Surrogate-model predictions

formula & functional & remark & work of separation W_sep [J/m^2] \\
\hline
Au(110) [Fm-3m] covered by CuAl(10-1) [C2/m] & ML-predicted r2SCAN+rVV10 & - & 3.08 \\
Re(0001) coating on BN(110) (zinc blende type) & ML-predicted r2SCAN+rVV10 & this method failed its lab check & 2.41 \\